ML estimates for known or invented materials (not calculations)

Task: estimate the ML-r²SCAN result for Fe₄Ba₅CsN₂O₁₈ [P4/mmm, No. 123].
Answer: shear modulus of elasticity 45.3 GPa

Q: What does ML-r²SCAN+rVV10 give for potassium yttrium actinium selenide (K₂YAcSe₄) [P2/m, No. 10]?
A: The bulk elastic modulus is 38.2 GPa.

Q: What does ML-r²SCAN give for the (100) surface of Zr-Mn-Ni compound ZrMnNi₄ [F4̄3m, No. 216]?
A: The work function Φ is 4.50 eV.

Task: estimate the ML-r²SCAN result for amorphous C49B40Si11 at 2.629 g/cm³ (remark: a learned potential made the glass).
Answer: static dielectric constant ε0 13.7

Q: What does an ML model of a dielectric-dependent hybrid + spin-orbit coupling give for the β-In₂O₃/β-AlGa₀.₇₅In₀.₂₅O₃ interface, coherently strained to (2̄01)-oriented β-Al₀.₅In₀.₂₅Ga₁.₂₅O₃ (remark: this method failed a lab check)?
A: The valence band offset ΔEv (positive if lower in the second layer) is 0.74 eV.

Q: What does ML-HSE06 give for Ba6Ti2MnSn3O18 [R-3m]?
A: The predicted energy gap is 3.47 eV.

Q: What does ML-r²SCAN+U and HSE06 give for FeSn2F6 [P21/c]?
A: The electronic dielectric constant is 2.69.

Q: What does ML-r²SCAN+rVV10 with HSE06 band edges give for Al₃Sc (111) on a La-terminated La₂SiO₅ (010) substrate?
A: The n-type barrier height is 1.82 eV.

Task: estimate the ML-r²SCAN result for Ag and Mg on each other's sites in Mg-Ag-Zn compound Mg₃Ag₂Zn₇ [R3̄m, No. 166] (charge: 0).
Answer: formation energy of a close antisite pair 0.24 eV

Task: estimate the ML-r²SCAN result for amorphous Zr35Mg29La22Y14 oxynitride with 12% N (remark: a learned potential made the glass).
Answer: static dielectric constant ε0 21.2

Task: estimate the ML-r²SCAN+rVV10 with HSE06 band edges result for the S vacancy (V_S) in ScCsGeS₃ [P2₁/m, No. 11] (optimal growth conditions for forming the defect) (remark: further charges may be stable).
Answer: defect formation energy E^f for a mid-gap Fermi level 1.58 eV

Q: What does ML-r²SCAN with HSE06 band edges give for the interface between TiRh₃ and CdTe (001) (remark: this method failed a lab check)?
A: The n-type barrier height is 0.57 eV.

Q: What does ML-r²SCAN give for the (0001) surface of As₂Rh₃Sb [P3̄m1, No. 164]?
A: The specific surface energy is 0.61 J m⁻².

Q: What does ML-r²SCAN give for calcium platinum oxide (CaPt₂O₆) [P3̄1m, No. 162]?
A: The shear modulus of elasticity is 45.4 GPa.

Q: What does ML-HSE06 give for Na2ZnCl4 [Pnma]?
A: The electronic dielectric constant is 2.44.

Q: What does ML-PBEsol give for the (001) surface of Ta-Ir-Ga compound Ta₄Ir₅Ga [Pmmm, No. 47]?
A: The work function Φ is 4.71 eV.

Q: What does ML-r²SCAN+U, with HSE06's ε∞ give for CrTlP₂O₇ [P2₁/c, No. 14]?
A: The εs is 10.5.

Task: estimate the ML-r²SCAN result for Ra₂IrO₈H₈ [P2₁/c, No. 14].
Answer: hole effective mass mh* 16.4 m₀

Q: What does ML-r²SCAN+rVV10 give for monolayer PdS2 on Sn(100)?
A: The unrelaxed W_sep is 0.44 J m⁻².

Task: estimate the ML-rev-vdW-DF2 result for AuPdNb₂O₃F₆ [P4₁, No. 76].
Answer: heat of formation -2.33 eV/atom

Task: estimate the ML-r²SCAN result for Ba₄GeP [P4/mmm, No. 123].
Answer: predicted energy gap 0.00 eV

Task: estimate the ML-r²SCAN result for amorphous BiYAlB (atomic ratio Bi:Y:Al:B = 43:24:23:10) (remark: a learned potential made the glass; the modulus is about 15% above a fully relaxed glass's).
Answer: elastic modulus 48.8 GPa

Q: What does ML-r²SCANh give for YHfTaO6 [P-3]?
A: The εs is 19.7.

Q: What does ML-r²SCAN with HSE06 band edges give for La replacing Ca (La_Ca) in post-titanite CaGe₂O₅ (optimal growth conditions for forming the defect) (remark: further charges may be stable)?
A: The defect formation energy E^f for a mid-gap Fermi level is -0.76 eV.

Q: What does ML-r²SCAN give for a dilute In solute in zirconium (Zr) [P6₃/mmc, No. 194]?
A: The enthalpy of dissolution of the solute from its elemental form is -0.91 eV.

Task: estimate the ML-r²SCAN+rVV10 result for amorphous Ga₁₈.₉Zn₁₄.₆In₉.₄O₅₇.₁ (remark: a learned potential made the glass).
Answer: formation energy per atom (E_form) -1.82 eV/atom

Task: estimate the ML-r²SCAN result for the (001) surface of vanadium oxide (V₅O₃) [Pmm2, No. 25].
Answer: H adsorption energy (r2SCAN) -0.70 eV

Q: What does ML-r²SCAN+rVV10 give for tetragonal Ga₂AsP (100) [zincblende (110)] with a tetragonal NbP (001) overlayer, fit 3 (remark: this method failed a lab check)?
A: The W_sep is 2.87 J m⁻².

Q: What does ML-r²SCAN with HSE06 band edges give for F replacing O (F_O) in double perovskite lanthanum magnesium titanate (remark: further charges may be stable)?
A: The (0/−) charge transition level above the VBM is 4.73 eV.

Q: What does ML-r²SCAN+rVV10 give for amorphous In63Si25Ge12 oxide (remark: a learned potential made the glass)?
A: The density (d) is 5.46 g/cc.

Task: estimate the ML-HSE06 + spin-orbit coupling result for the AlN/In₀.₂₅Al₀.₁₈₇₅Ga₀.₅₆₂₅N interface, coherently strained to (0001)-oriented AlN (remark: this method failed a lab check).
Answer: conduction band offset ΔEc (positive if lower in the first layer) -1.58 eV

Q: What does ML-r²SCAN+rVV10 give for calcium cadmium tin arsenide (CaCdSn₂As₄) [I4̄, No. 82]?
A: The directionally averaged lattice thermal conductivity κl at room temperature for a monoisotopic composition (Peierls–Boltzmann equation, r2SCAN) is 1.42 W/(m·K).